Estimated by a model fitted to DFT

Task: estimate the ML-r²SCAN result for Hf migration by the interstitial mechanism in YF3 (Pnma) (orthorhombic, charge +4).
Answer: migration barrier 2.33 eV

Task: estimate the ML-estimated r²SCAN result for migration of the H interstitial in zinc-blende boron monoarsenide (q=+1).
Answer: migration barrier 0.59 eV

Task: estimate the surrogate r²SCAN result for vacancy-mediated In diffusion on the C sublattice in 4H-carborundum (q=-1).
Answer: migration barrier 5.18 eV

Task: estimate the ML-HSE06 result for migration of the Hf interstitial in diamond-cubic germanium (q=+1).
Answer: migration barrier 1.9 eV

Task: estimate the ML-predicted HSE06 result for migration of the W interstitial in cuprite red copper oxide (q=+1).
Answer: migration barrier 0.98 eV

Q: What does ML-predicted r²SCAN give for migration of the Co interstitial in zinc-blende ZnS (q=0)?
A: The migration barrier is 0.45 eV.

Q: What does ML-r²SCAN give for migration of the Zr interstitial in bixbyite scandium sesquioxide (q=+4)?
A: The migration barrier is 2.29 eV.

Task: estimate the ML-estimated r²SCAN result for migration of the S interstitial in zinc-blende ZnSe (q=+2).
Answer: migration barrier 0.81 eV

Q: What does ML-r²SCAN give for vacancy-mediated W diffusion on the Zn sublattice in zinc-blende ZnTe (q=-1)?
A: The migration barrier is 1.74 eV.

Q: What does surrogate r²SCAN give for migration of the P interstitial in wurtzite beryllium monoxide (q=+3)?
A: The migration barrier is 2.41 eV.

Q: What does estimated r²SCAN give for migration of the La interstitial in zinc-blende boron nitride (q=+3)?
A: The migration barrier is 2.93 eV.

Task: estimate the ML-r²SCAN result for migration of the Ni interstitial in rhombohedral lanthanum aluminium oxide (q=+3).
Answer: migration barrier 2.72 eV

Task: estimate the ML-HSE06 result for migration of the Sn interstitial in zinc-blende aluminium arsenide (q=+4).
Answer: migration barrier 2.34 eV

Task: estimate the ML-predicted r²SCAN result for C migration by the interstitial mechanism in CdTe (F-43m) (zinc-blende, charge 0).
Answer: migration barrier 0.72 eV

Q: What does surrogate r²SCAN give for migration of the Ga interstitial in β-trisilicon tetranitride (q=0)?
A: The migration barrier is 0.24 eV.

Task: estimate the estimated r²SCAN result for migration of the Pd interstitial in zinc-blende gallium monoarsenide (q=0).
Answer: migration barrier 0.38 eV

Task: estimate the ML-estimated r²SCAN result for migration of the Br interstitial in tetragonal tin(II) oxide (q=-1).
Answer: migration barrier 0.25 eV

Task: estimate the ML-HSE06 result for migration of the Ta interstitial in anatase titanium(IV) oxide (q=+2).
Answer: migration barrier 1.7 eV

Q: What does surrogate r²SCAN give for vacancy-mediated I diffusion on the O sublattice in polar orthorhombic hafnium(IV) oxide (q=+1)?
A: The migration barrier is 2.85 eV.

Task: estimate the ML-r²SCAN result for migration of the B interstitial in tetragonal zirconium(IV) oxide (q=+1).
Answer: migration barrier 1.27 eV

Q: What does ML-estimated r²SCAN give for migration of the Al interstitial in wurtzite zinc monoxide (q=+1)?
A: The migration barrier is 1.14 eV.

Q: What does ML-estimated r²SCAN give for vacancy-mediated O diffusion on the Au sublattice in fcc gold?
A: The migration barrier is 0.41 eV.

Task: estimate the ML-estimated r²SCAN result for migration of the Au interstitial in rhombohedral yttrium oxide fluoride (q=+1).
Answer: migration barrier 1.32 eV

Q: What does surrogate HSE06 give for migration of the Ru interstitial in bixbyite diindium trioxide (q=+1)?
A: The migration barrier is 1.59 eV.